Machine-learning estimates, not calculations

* wurtzite GaN, Cr–In defect pair (Cr_i–In_Ga): surrogate HSE06 association energy for neutral defects (positive = bound) 0.13 eV